Mo2O4(As2O7) (P2/m) was studied in ML-r2SCAN+U (remark: without LO-TO splitting), where its ω_max(Γ) equals 1076 cm^-1.

Within ML-DFT (r2SCAN), VNi2Ga on In2AsP(001) is found to have an interfacial energy of 0.40 J/m2.